Estimates for ideal, clean interfaces

Formula; Theory; Remark; Ideal work of separation [J/m²]
Sn(100) on NbSi2(11−21) (C40 structure); ML-predicted r2SCAN+rVV10; this method has passed no lab check, and failed one on pairs that react; 1.76